Estimated by a model fitted to DFT

We ran ML-predicted HSE06 on C on Zr's site next to Li on Zr's site in HfZrO4 in Pc (an ordered alloy) and found that its binding energy (positive if they attract) (C_Zr(0) + Li_Zr(0) → C_Zr–Li_Zr(0)) is 1.46 eV.